Estimates from a network trained on simulations for possibly hypothetical materials (not simulated directly).

When Zr6Co23 (Fm-3m) is calculated with ML-r2SCAN, the lattice vibrational free energy at 100 K is 34.0 meV atom⁻¹.
When CaBr2 (C2/m) is calculated with ML-r²SCAN+rVV10, the lattice vibrational free energy at 100 K is 15.0 meV atom⁻¹.
When Ca4H12N2S2Zn (C2/c) is calculated with ML-r²SCAN+rVV10, the lattice vibrational free energy at 100 K is 171.6 meV atom⁻¹.
We ran ML-r2SCAN on LuMoO4Br (P-1) and found that its lattice vibrational free energy at 100 K is 56.6 meV atom⁻¹.
We ran ML-r2SCAN on CdAu2F8 (P4/mcc) and found that its lattice vibrational free energy at 100 K is 45.7 meV atom⁻¹.
When CuF3 (P321) is calculated with ML-r2SCAN, the lattice vibrational free energy at 100 K is 56.0 meV atom⁻¹.
We ran ML-r2SCAN on Y3Be2Te2NO3 (C2/m) and found that its lattice vibrational free energy at 100 K is 58.5 meV atom⁻¹.
When Nd4Cr3Ga3Ge9Ru (I4mm) is calculated with ML-r2SCAN, the lattice vibrational free energy at 100 K is 23.4 meV atom⁻¹.
We ran ML-r2SCAN on CaAu2F8 (P4/mcc) and found that its lattice vibrational free energy at 100 K is 46.8 meV atom⁻¹.
When Li2ScPuSe4 (P-421c) is calculated with ML-r2SCAN, the lattice vibrational free energy at 100 K is 25.4 meV atom⁻¹.
We ran ML-r²SCAN+rVV10 on MgMn3Se4 (P-4m2) and found that its lattice vibrational free energy at 100 K is 24.3 meV atom⁻¹.
We ran ML-r²SCAN+U on Ca2FeScO5 (Cmc21) and found that its lattice vibrational free energy at 100 K is 60.9 meV atom⁻¹.